ML-DFT-r2SCAN predicts that rhombohedral hafnium zirconium tin oxide (Hf6Zr4SnO21) [R3c, no. 161] has a mean κ_lat at room temperature with no phonon–isotope scattering (r2SCAN phonon BTE) of 2.08 W/m-K.
ML-DFT-r2SCAN predicts that hexagonal Sn3Ca2Si3S11 [P-6, no. 174] (temperature: 300) has a mean κ_lat at room temperature with no phonon–isotope scattering (r2SCAN phonon BTE) of 0.60 W/m-K.
ML-DFT-r2SCAN predicts that triclinic La3P2Pb2Se9O4 [P-1, no. 2] (for T = 300 K) has a monoisotopic lattice thermal conductivity of 0.56 W/m-K.
ML-DFT-r2SCAN gives NaInSi2O6 [C2/c] (at 300 K) a monoisotopic lattice thermal conductivity of 4.6 W/m-K.
ML-DFT-r2SCAN predicts that orthorhombic manganese copper oxide (MnCuO3) [Pbcm, no. 57] (for T = 300 K) has a monoisotopic lattice thermal conductivity of 17.5 W/m-K.
ML-r2SCAN+rVV10 predicts that triclinic bismuth gold fluoride (Bi2AuF12) [P-1, no. 2] (temperature: 300) has a mean κ_lat at room temperature with no phonon–isotope scattering (r2SCAN phonon BTE) of 0.85 W/m-K.
ML-DFT-r2SCAN predicts that monoclinic SnLi2Ge2H4O9 [C2/m, no. 12] has a mean κ_lat at room temperature with no phonon–isotope scattering (r2SCAN phonon BTE) of 4.6 W/m-K.
ML-DFT-r2SCAN gives hexagonal ordered Na0.5Li0.5BC [P6_3/mmc, no. 194] (for T = 300 K) a monoisotopic lattice thermal conductivity of 64 W/m-K.
ML-r2SCAN+rVV10 predicts that tetragonal mercury beryllium sulfide (HgBeS2) [I-42d, no. 122] has a mean κ_lat at room temperature with no phonon–isotope scattering (r2SCAN phonon BTE) of 1.89 W/m-K.
ML-DFT-r2SCAN gives monoclinic V2NbBi2Rb3O12 [Cc, no. 9] (temperature: 300) a mean κ_lat at room temperature with no phonon–isotope scattering (r2SCAN phonon BTE) of 0.72 W/m-K.
ML-DFT-r2SCAN gives monoclinic lanthanum rhodium oxide (LaRh3O6) [C2/m, no. 12] (temperature: 300) a mean κ_lat at room temperature with no phonon–isotope scattering (r2SCAN phonon BTE) of 21.7 W/m-K.
ML-r2SCAN+rVV10 gives Rb2InAlSn4 [Cc] (temperature: 300) a mean κ_lat at room temperature with no phonon–isotope scattering (r2SCAN phonon BTE) of 0.83 W/m-K.
ML-r2SCAN+rVV10 gives rhombohedral lanthanum neodymium sulfide (La3NdS6) [R-3, no. 148] a mean κ_lat at room temperature with no phonon–isotope scattering (r2SCAN phonon BTE) of 3.4 W/m-K.
ML-DFT-r2SCAN gives triclinic LaSb3Te3Pb4O22 [P1, no. 1] (for T = 300 K) a monoisotopic lattice thermal conductivity of 1.69 W/m-K.
ML-r2SCAN+rVV10 gives rhombohedral zinc indium bismuth telluride (Zn8In7BiTe20) [R-3m, no. 166] (for T = 300 K) a monoisotopic lattice thermal conductivity of 1.16 W/m-K.
ML-DFT-r2SCAN predicts that tetragonal ordered BeSi0.5Ge0.5As2 [I-4, no. 82] has a mean κ_lat at room temperature with no phonon–isotope scattering (r2SCAN phonon BTE) of 67 W/m-K.